formula & symmetry & method & imaginary part of the interband dielectric function at 5 eV \\
\hline
TaNbCuSb12Rh & P-3, #147 & ML-r²SCAN & 8.31 \\